Surrogate-model predictions

monoclinic HfO2 [P21/c], nearest-neighbour configuration of a single As atom replacing Hf and Sc on the Hf sublattice; ML-estimated HSE06; complex binding energy, As_Hf(-3) + Sc_Hf(-1) → As_Hf–Sc_Hf(-4) -0.44 eV
corundum (Al2O3), extra Li atom between lattice sites paired with a single Co interstitial at nearest-neighbour distance; ML-estimated HSE06 (remark: shallow levels aren't counted); ε(+2/+1) measured down from the conduction band edge 1.95 eV
ZrSiO4 [I41/amd], Ca in interstitial configuration, q = +2, zircon-type; ML-predicted HSE06; kinetic barrier to long-range diffusion 0.24 eV
monoclinic Ga2O3, Ga at a site normally held by O as a nearest neighbour of one Na atom in place of a host Ga atom; ML-estimated HSE06 (remark: shallow levels aren't counted); ε(+3/+1) above the valence band maximum 2.16 eV
ZnTe [F-43m], Ti_Zn substitutional defect immediately neighbouring Be substituting for Zn; estimated HSE06; binding energy with pair and constituents neutral 0.11 eV
4H-SiC, Be_Si-Mn_Si complex; ML-predicted HSE06 (remark: shallow levels aren't counted); thermodynamic charge transition level (-1/-2) from the valence band 1.91 eV
monoclinic ZrO2 [P21/c], complex of substitutional Ba on the Zr sublattice and a Co atom at an interstitial site; ML-HSE06 (remark: shallow levels aren't counted); -2/-3 level, VBM-referenced 5.11 eV
crystalline InGaZnO4, with Ga and Zn ordered in rows, O_In-Se_O pair; ML-HSE06; binding energy (positive if they attract) (O_In(+1) + Se_O(0) → O_In–Se_O(+1)) 1.43 eV
alpha-quartz SiO2, B on Si's site next to Be on Si's site; ML-estimated HSE06 (remark: shallow levels aren't counted); ε(-2/-3) above the valence band maximum 4.97 eV
beta-Si3N4 [P63/m], C occupying one N site immediately neighbouring B occupying one Si site; estimated HSE06; binding energy for all-neutral constituents 1.9 eV
wurtzite ZnO, single As atom replacing Zn with N on the O sublattice as its nearest neighbour; surrogate HSE06; pair binding energy (As_Zn(+2) + N_O(0) → As_Zn–N_O(+2)) 2.31 eV
wurtzite GaN, vacant N site paired with the Si-on-Ga substitution at nearest-neighbour distance; ML-predicted HSE06 (remark: shallow levels aren't counted); E(+1/0) − E_VBM 2.63 eV
germanium, Sn_Ge-Na_i complex; estimated HSE06; charge-neutral pair binding energy 0.04 eV
wurtzite AlN, Ba on Al's site next to Fe on Al's site; estimated HSE06; complex binding energy with E_F at the conduction band's bottom -0.27 eV
MgO [Fm-3m], Zn at a site normally held by Mg directly beside an interstitial Cu atom; estimated HSE06; fixed-charge binding energy for Zn_Mg(0) + Cu_i(-1) → Zn_Mg–Cu_i(-1) 0.76 eV
hexagonal BN, substitutional molybdenum on the boron sublattice paired with a vacant nitrogen site; ML-estimated HSE06; binding energy when E_F lies at mid-gap 3.73 eV
HfZrO4 [Pc], Se_O-V_Zr pair, an ordered alloy; ML-estimated HSE06; defect-pair binding energy for Se_O(0) + v_Zr(-2) → Se_O–v_Zr(-2) 3.92 eV
hexagonal La2O3 [P-3m1], nearest-neighbor pair of substitutional Ta on the La sublattice and a Na atom occupying a La site; surrogate HSE06; binding energy (positive if they attract) (Na_La(-2) + Ta_La(+2) → Na_La–Ta_La(0)) 0.76 eV
bulk 2H-MoS2, nearest-neighbour pair of an interstitial Cu atom and Nb substituting for Mo; ML-HSE06; binding energy of the neutral pair 1.69 eV
bixbyite Sc2O3, complex of a single Ni interstitial and the S-on-O substitution at nearest-neighbour separation; ML-estimated HSE06 (remark: shallow levels aren't counted); transition level above valence band (+2/+1) 2.43 eV
diamond, Li_i defect as a nearest neighbour of substitutional As on the C site; ML-HSE06; binding energy with the Fermi level at mid-gap -0.92 eV
silicon, S_Si-Be_i complex; ML-predicted HSE06; binding energy with pair and constituents neutral 1.2 eV
2H-WSe2 [P63/mmc], single Te atom replacing Se paired with Li at a site normally held by W at nearest-neighbour distance; surrogate HSE06; fixed-charge binding energy (q = 0) 0.64 eV
cubic yttrium oxide [Ia-3], pair made of substitutional titanium on the yttrium site and an interstitial vanadium atom; ML-HSE06; binding energy (positive if they attract) (Ti_Y(-1) + vanadium_i(0) → Ti_Y–vanadium_i(-1)) 1.01 eV
rhombohedral LaAlO3, Fe substituting for Al next to a Li_i interstitial; surrogate HSE06 (remark: shallow levels aren't counted); transition level above valence band (+2/+1) 0.74 eV
zinc-blende GaAs [F-43m], Ga on As's site next to interstitial C; ML-estimated HSE06 (remark: shallow levels aren't counted); -1/-2 charge-state transition energy above the VBM 1.14 eV
hafnon, HfSiO4, Ti_Hf-Zn_Si complex; estimated HSE06 (remark: shallow levels aren't counted); transition level below conduction band (-2/-3) 2.48 eV
cubic ZnS, Zn vacancy adjacent to one O atom in place of a host S atom; ML-predicted HSE06 (remark: shallow levels aren't counted); (-1/-2) level measured from the valence band maximum 1.28 eV
quartz-type GeO2, S occupying one O site immediately neighbouring a single Si atom replacing Ge; estimated HSE06; pair binding energy at total charge +1 -0.21 eV
zinc-blende BAs, Nb_B + V_B complex carrying total charge +2; ML-predicted r2SCAN; rate-limiting migration barrier 3.85 eV